Predictions of a model fitted to DFT (not first-principles results):

Task: estimate the ML model of a learned potential result for amorphous Si93Ti7 oxynitride with 12% N.
Answer: density 2.35 g/cm³

Q: What does ML-r2SCAN+rVV10 give for amorphous As₆Te₅₅S₃₉ (remark: a learned potential made the glass)?
A: The Young's modulus is 17.1 GPa.

Q: What does ML-r2SCAN+rVV10 give for amorphous B₄₃N₅₀H₇ (ρ = 2.849 g/cm³) (remark: a learned potential made the glass)?
A: The formation energy is -0.94 eV/atom.

Task: estimate the ML-r²SCAN result for La₂YZrP₄ (P2/m).
Answer: bulk modulus 94 GPa

Q: What does ML-r2SCAN+rVV10 give for the VN(100)–1L ZrNCl interface?
A: The unrelaxed work of separation is 0.54 J/m².

Task: estimate the ML-PBEsol+U result for ZnFeF5·2H2O (Imma) (remark: without LO-TO splitting).
Answer: highest zone-center phonon 3686 cm-1

Q: What does ML-r2SCAN+U+rVV10 give for RbIn₂NpI₆ (F222)?
A: The formation energy is -1.09 eV/atom.

Task: estimate the ML-r2SCAN+rVV10 result for Mg₂Hg₆Te₃P₆Br₄ (P1̄).
Answer: bulk modulus 33.4 GPa

Q: What does ML-r2SCAN+rVV10 give for Sn₂Bi₂S₅ (2L) (remark: this method failed a lab check)?
A: The work of separation is 0.293 J/m².

Task: estimate the ML-r2SCAN+D3 result for amorphous As₄₂Sb₁₀S₄₈ (remark: a learned potential made the glass).
Answer: predicted gap without tail states 1.80 eV

Task: estimate the ML-r2SCAN with HSE06 band edges result for an O antisite on the Cr site in scandium chromate (Sc₂Cr₃O₁₂) (R3̄) (in the growth that favours it most) (remark: further charges may be stable).
Answer: formation energy with Fermi level in mid gap 5.09 eV

Q: What does ML-r²SCAN give for FrLiCdPo2 (I-4m2)?
A: The bulk modulus is 18.2 GPa.